ML-r2SCAN and r2SCAN+rVV10 gives P2TeSe2 [R3m] a total (electronic + ionic) dielectric constant of 182. ML-r2SCAN+U and HSE06 gives Li3CoO3 [P-1] a total (electronic + ionic) dielectric constant of 8.5.